Estimates, from a fitted model

Columns: ML-estimated low-frequency dielectric constant; ML-estimated thermal conductivity [W/(m K)]; ML-estimated high-frequency dielectric constant
PrFe3Mo5HO20 10.2 2.05 4.15
DyGeO3Cl 9.4 3.88 3.35
RbLiAs2O6 7.2 2.13 2.64
RbNbTe2O7 33.9 1.12 4.15
SmAl0.92Fe0.08O3 19.2 5.2 4.04
TaTi0.9Sn0.1AlO6 30.0 3.85 4.76
ZnPHO4 6.1 2.23 2.45
Sr2NbBiO6 [R-3] 74 1.31 5.3
cadmium nickel oxide CdNiO2 15.1 8.6 5.3
Ba2PN3 17.5 2.80 5.1
Nb0.99Ta0.01IO0.89 11.2 4.21 7.0
lithium zinc vanadium oxide Li2ZnV4O12 9.3 2.08 3.89
BiInO5Pt 21.6 3.39 6.2
K2LaAlMoO7 14.4 1.82 3.61
sodium cobalt manganese oxide Na0.6Co0.94Mn0.06O2 9.7 5.8 4.93
K0.16Li1.84Eu1.45Nb3O10 37.2 1.88 4.90
Ca3Al2TeO9 14.8 3.35 3.41
orthorhombic cerium niobium thallium oxide CeNbTlO6 [Pnma, no. 62] 25.8 2.06 5.3
PbGeHfO6 19.8 6.1 4.61
Tm2Cu3As4S16 11.1 1.44 6.9
Sr2Sn2CoO7 12.9 2.46 3.55
AgRe0.99Sb0.01O4 7.5 1.21 4.31
Ba1.8Fe0.22SiS0.08O3.92 10.6 1.75 3.13
P2Se2O3 5.4 3.21 3.58